Calculated results with some random noise added

2H-MoS2 in No. 194, carbon replacing sulfur (CS) | approximate HSE | ε(−/0) − E_v: 0.7 eV
alpha-Al2O3, nitrogen-calcium pair (NO–CaAl) | approximate HSE | pair binding energy ((Ca(Al)–N(O)) (q = 0) formed from Ca(Al) (q = -1) + N(O) (q = +1), positive means attraction): 1.3 eV
ZnO in P63mc, C migration by the vacancy mechanism, wurtzite, on O's site, paired with a vacancy of O, charge 0 | approximate r²SCAN | migration barrier for 3D diffusion: 1.97 eV
anatase O2Ti, diffusion of titanium-site lanthanum via titanium vacancies, net charge -5 | approximate r²SCAN | migration energy barrier along the [1 0 0] direction: 2.34 eV